Throughout this document, values are a machine-learned model's estimates of what the named functional would produce, not calculations or measurements. Some random noise has been added.

With ML-estimated r2SCAN, the energy of segregation (dopant at the optimal interface site minus dopant in the semiconductor) for S at an interstitial site located at the Si(111)/TiC (rock salt) boundary (remark: an idealized interface) is about -3.18 eV.
This section concerns interstitial Ag bound to the CV cluster in diamond-cubic Ge (Fd-3m), whose interstitial trapping energy (energy before capture minus energy after, neutral charge states throughout) in ML-estimated HSE06 is 4.2 eV.
The entry for Ru on Ge's site next to interstitial Na in diamond-cubic Ge (Fd-3m) records the ML-estimated HSE06 binding energy of the complex for neutral defects (positive = bound) as 1.1 eV.
Applied to the Y5Ge3/Ge(111) heterointerface hosting S occupying one Ge site (remark: an idealized interface), ML-estimated r2SCAN gives the segregation energy (energy change on moving the dopant from inside the semiconductor to its most stable interface site) as about -4.04 eV.
